Estimates for ideal, clean interfaces

[ML-r²SCAN+rVV10] Fm-3m NiSi2(110) on R-3c Ni3C(10-14): work of interfacial separation = 3.81 J/m2
[ML-r²SCAN+rVV10] Cu(111) on a CeO2(111) substrate (remark: this method failed a lab check: a work of adhesion's change between two substrates): work of separation (WoS) = 1.4 J/m2
[ML-r²SCAN+rVV10] LaSe(100) on top of HfTe3(001): work of interfacial separation = 1.47 J/m2
[ML-r²SCAN+rVV10] Cr3Si(110) on top of PbTi3O7(101) (remark: this method failed a lab check: work of separation): work of interfacial separation = 1.95 J/m2
[ML-r²SCAN+rVV10] Sr2Nb5O9(001) on top of BaS(100) (remark: this method failed a lab check: work of separation): work of interfacial separation = 0.65 J/m2
[ML-r²SCAN+rVV10] CaTi2O4(001) on top of Cu(110): work of interfacial separation = 1.64 J/m2
[ML-r²SCAN+rVV10] CoGa3(001) on top of V(110): work of interfacial separation = 3.95 J/m2
[ML-r²SCAN+rVV10] Pd4Se(110) on top of trigonal Si3N4(10-10) (remark: this method failed a lab check: work of separation): work of interfacial separation = 2.77 J/m2